# A fitted model's guesses for known or invented materials (not first-principles results)

amorphous tin indium aluminum gallium oxide (Sn0.44In0.25Al0.17Ga0.14O1.72) | ML-r²SCAN+rVV10 (remark: a learned potential made the glass) | Young's modulus: 127 GPa
ordered Hg0.5Mg0.5Te in Pmn21 | ML-r²SCAN and r²SCAN+rVV10 | static dielectric constant: 12.4